Neural-network predictions:

| Compound | Space group | Case | Functional | Remark | Trap level E_t − E_v (0/+) [eV] |
|---|---|---|---|---|---|
| Lu3BO6 | Cmc21 | native Lu interstitial | ML-r2SCAN with HSE06 band edges | further charges may be stable | 5.3 |
| Ti2Ir2BiP | Pm | P vacancy | ML-r2SCAN with HSE06 band edges | further charges may be stable | 0.4 |
| Sr2RhNbO6 | I4/m | V on Rh's site | ML-r2SCAN with HSE06 band edges | further charges may be stable | 1.6 |
| MnInAlS4 | Imma | Si on Al's site | ML-HSE06 hybrid DFT | further charges may be stable | 1.4 |
| MoZnN2 | P63/mmc | native Mo interstitial | ML-HSE06 hybrid DFT | further charges may be stable | 0.7 |
| CuPN2 | I-42d | interstitial H | ML-r2SCAN with HSE06 band edges | further charges may be stable | 2.0 |
| NbCuS3 | Pnma | W replacing Nb | ML-DD-RSH-CAM | further charges may be stable | 0.6 |
| Zn2Mg6Rb3K9F28 | I4/mmm | native Rb interstitial | ML-r2SCAN with HSE06 band edges | further charges may be stable | 7.5 |
| SnSr2O4 | Cmce | Eu replacing Sr | ML-HSE06 hybrid DFT | further charges may be stable | 2.8 |
| V12PtMg5O36 | C2/m | La replacing Pt | ML-r2SCAN with HSE06 band edges | further charges may be stable | 1.5 |
| GdSiSe3 | P21/c | Gd on the Se site | ML-r2SCAN with HSE06 band edges | further charges may be stable | 1.8 |
| Cr2AlCsO8 | C2/m | Cu replacing Al | ML-r2SCAN with HSE06 band edges | further charges may be stable | 0.6 |
| Ni2Na2AsPO8 | Pna21 | C replacing O | ML-r2SCAN with HSE06 band edges | further charges may be stable | 2.3 |
| Al2Ba3O6 | I4/mmm | native Al interstitial | ML-DD-RSH-CAM | further charges may be stable | 4.3 |
| ZnYAsO | P4/nmm | Mn replacing Zn | ML-r2SCAN with HSE06 band edges | further charges may be stable | 0.2 |
| ZnMg2SeS2 | Cmc21 | Al replacing Mg | ML-HSE06 hybrid DFT | further charges may be stable | 3.7 |
| YBaKSi2O7 | P21/c | Zr replacing Y | ML-r2SCAN with HSE06 band edges | further charges may be stable | 5.7 |
| BaY4SbAu3O12 | P-31c | O vacancy defect | ML-r2SCAN with HSE06 band edges | further charges may be stable | 1.3 |
| tetragonal WMgSr2O6 | - | F replacing O | ML-r2SCAN with HSE06 band edges | further charges may be stable | 3.7 |
| SiAgBiSe4 | I-42d | interstitial Bi | ML-HSE06 hybrid DFT | further charges may be stable | 1.4 |
| In2Cu2SeS3 | C2 | Mg replacing In | ML-r2SCAN with HSE06 band edges | further charges may be stable | 0.0 |
| Ca3BaGe2 | Pmc21 | native Ca interstitial | ML-DD-RSH-CAM | further charges may be stable | 0.7 |
| antifluorite Mg2C | - | Li interstitial defect | ML-r2SCAN with HSE06 band edges | further charges may be stable | 1.4 |
| Ca2MgGe2O7 | P-421m | N on Ge's site | ML-r2SCAN with HSE06 band edges | further charges may be stable | 2.6 |